Predictions of a model fitted to DFT for real and hypothetical materials (not calculations)

At the ML-r²SCAN+rVV10 and r²SCAN level, Ba₄TeSe₂S in Imma, #74 shows a total infrared absorption intensity of 1763 km/mol. According to ML-r²SCAN+rVV10 with HSE06 band edges, Al₂O₃(100) (C2/m) deposited on LaAsTe(001) (Pnma) has an electron barrier from the substrate into the film of 2.10 eV. At the ML-DFT-r2SCAN level, Ti6RhCu2 in P-62m shows a Young modulus of 124 GPa. According to ML-r²SCAN+rVV10 shifted to the HSE06 gap, C₁₀H₁₃ClN₄O in Cc, #9 has a birefringence value (Δn) at λ = 589 nm of 0.30.